Machine-learning estimates, not calculations

Crystal	Functional	Remark	Ideal work of separation [J m⁻²]
CuPd (110)/TiSi₂ (111) (C54 type)	ML-predicted r2SCAN+rVV10	this method has passed no lab check, and failed one on pairs that react	3.4
Rh (111)/α-MoB-structured WB (110)	ML-predicted r2SCAN+rVV10	this method has passed no lab check, and failed one on pairs that react	4.7